Machine-learning estimates, not calculations

| crystal | theory | separation work [J/m^2] |
|---|---|---|
| Pnma Ni3B(011)/Fd-3m HfMo2(110) interface | ML-estimated r²SCAN+rVV10 | 5.44 |
| R-3m B6O(01-12) on Cmcm Ta3N5(110) | ML-estimated r²SCAN+rVV10 | 2.22 |